Crystal, Space group, Functional, Result
Ni3S4O2, "P-3m1, No. 164", ML-r²SCAN, ratio of bulk modulus to shear modulus 1.9
Os4Ti5, "P-3m1, No. 164", ML-r²SCAN, "ε″ (interband, 2 eV) 33"
Mg3GeO, "Pnma, No. 62", ML-r²SCAN, electronic band gap at the r2SCAN level without SOC 0.4 eV
BiAg6F12, "P-1, No. 2", ML-r²SCAN, phonon free energy Fph(298 K) -28 meV atom⁻¹
C18Li20N2O14S2, "P-1, No. 2", ML-r2SCAN with spin–orbit coupling, "bandgap (r2SCAN, SOC included) 2.1 eV"
GaCd2SbS2, "Cmc2_1, No. 36", ML-r2SCAN+rVV10 shifted to the HSE06 gap, predicted excess of the optical onset over the energy gap 0.11 eV
ordered TiSn0.5Si1.5, "C222_1, No. 20", ML-r²SCAN, elastic constant C44 80 GPa
MgPd4Sc3, "R-3m, No. 166", ML-r²SCAN, solar absorptance αs (opaque) 34 %